Machine-learning estimates, not calculations

1. beta-gallium oxide (C2/m, no. 12), sodium–arsenic complex (Na$_{\mathrm{i}}$–As$_{\mathrm{O}}$): ML-estimated HSE06 association energy (neutral pair from neutral constituents, positive = bound) 2.13 eV